Learned estimates of DFT results for known or invented materials:

compound  symmetry  method  formation energy per atom [eV per atom]
NdAu2Al2  P4/nmm  ML-r2SCAN meta-GGA  -0.82